Formula  Symmetry  Functional  Estimated direct band gap [eV]
Rb3AcSb2O6  P-3m1  ML-HSE06 hybrid DFT  4.31
Tl2Mg3Te4  P-3m1, no. 164  ML-r2SCAN+rVV10  1.65
ZnBeSc(PO4)F4  I-4m2, no. 119  ML-r2SCAN+U  5.49
BaCoCl4  I41/amd, no. 141  ML-r2SCAN+U+rVV10  3.73
BaSO3  P21/c  ML-HSE06 hybrid DFT  6.28
MgTaVO6  P-31c  ML-HSE06 hybrid DFT  3.25
C7H8N2O  P21, no. 4  ML-r2SCAN+rVV10  3.65
CsAg3In4S8  R-3m  ML-HSE06 hybrid DFT  1.16
Ca2Ga4Bi6Pd3O20  P-1  ML-r2SCAN+D4  1.19
Sc3NSe6  P21/m, no. 11  ML-HSE06 hybrid DFT  1.34
RbNaZnBr4  P21/m  ML-r2SCAN+rVV10  4.24
Ba3YBiTe2SeO3  Imm2, no. 44  ML-r2SCAN+rVV10  1.68
CsRhReO4Br3  P1, no. 1  ML-HSE06 hybrid DFT  2.56
RbSrCr3NiO11  P-1, no. 2  ML-HSE06 hybrid DFT  1.81
Ca8P5At  I-4, no. 82  ML-r2SCAN+rVV10  2.05
KLiBiF6  P312, no. 149  ML-HSE06 hybrid DFT  2.45
Y5Bi3O12  Im-3m, no. 229  ML-HSE06 hybrid DFT  3.57
HfTi2Ni6H8O15  Cmcm  ML-r2SCAN+U  2.77
CaNbVCu2O8  P-1, no. 2  ML-HSE06 hybrid DFT  3.80
Zr3Nb2WSe6I2  P-1, no. 2  ML-r2SCAN+rVV10  0.55
ZnSnCrO6  P42nm, no. 102  ML-r2SCAN+U+rVV10  0.55
thallium hexafluorosilicate (Tl2SiF6)  P63mc, no. 186  ML-r2SCAN meta-GGA  5.64
Al2PdO4  P2/m, no. 10  ML-HSE06 hybrid DFT  2.39
C2H6AgISe  P21/c, no. 14  ML-r2SCAN+rVV10  2.95